The (10-14) surface of Lu7Zr8N16 in R-3m was studied in an ML model of the study of adsorption in HSE06 (starting from r2SCAN's structures), where its HSE06 adsorption energy of CO equals -1.28 eV.
Within ML-HSE06+D3, PbSeS in #160 is found to have a predicted energy band gap of 0.27 eV.